Machine-learning estimates, not calculations

According to estimated r2SCAN+rVV10, a film of fluorite-type NiSi₂(111) on orthorhombic YGe₃(010) has a work of separation of 2.32 J/m².
At the estimated r2SCAN+rVV10 level, P4/ncc Sr3SiO5(101) on R-3m Bi2Se3(0001) shows a work of separation of 0.58 J/m².
At the estimated r2SCAN+rVV10 level, Pm-3m NiAl(110) on P-1 Nb2Se9(001) (remark: this method failed a lab check: work of separation) shows a work of separation of 1.2 J/m².
According to estimated r2SCAN+rVV10, P-3m1 PtTe2(0001) on P6/mmm MgB2(10-10) has a work of separation of 1.36 J/m².
At the estimated r2SCAN+rVV10 level, a film of cubic Cu₃Au(100) on bcc Ra(100) shows a work of separation of 1.57 J/m².
At the estimated r2SCAN+rVV10 level, a film of α-Ge₃N₄(101̄0) on rhombohedral NaHF₂(011̄2) shows a work of separation of 0.97 J/m².
At the estimated r2SCAN+rVV10 level, a film of cubic ScSe(100) on rhombohedral NaRhO₂(101̄4) (remark: this method failed a lab check: work of separation) shows a work of separation of 2.22 J/m².
According to estimated r2SCAN+rVV10, a film of rhombohedral CuGaO₂(011̄2) on cubic Rb₂Te(110) has a work of separation of 0.71 J/m².
At the estimated r2SCAN+rVV10 level, P63/mmc CuAlO2(11-20) on P3121 GeO2(10-10) shows a work of separation of 2.21 J/m².
According to estimated r2SCAN+rVV10, P63/mmc NiSb(0001) on Pm-3m TaIr3(100) has a work of separation of 4.46 J/m².
According to estimated r2SCAN+rVV10, Fm-3m VN(100) on Pna21 BiInO3(110) (remark: this method failed a lab check: work of separation) has a work of separation of 0.92 J/m².
According to estimated r2SCAN+rVV10, a film of cubic Cs₂SnCl₆(111) on rhombohedral Bi₂Se₃(0001) has a work of separation of 0.21 J/m².